Estimates, from a fitted model

For each compound: ML-estimated band gap energy [electron volts]; ML-estimated mean atomic volume [Å^3]; ML-estimated thermal conductivity [W/(m K)]; ML-estimated formation enthalpy [eV/atom]
La0.9Pr0.1P3O9: 8.00 13.69 2.75 -2.86
Al2Ge2Te15C12N12 (P21, no. 4): 2.20 25.8 2.07 0.29
Bi1.36In0.64Se3: 0.69 27.6 0.67 -0.40
GdCrSO6: 3.67 12.36 3.49 -2.49
KGd5FeS0.9O8.1: 2.40 15.56 2.11 -3.23
Si4P4Ru0.9Ir0.1: 1.85 16.63 9.6 -0.46
KS3: 2.39 26.0 1.51 -0.63
CoErIO2: 2.60 18.53 2.68 -2.28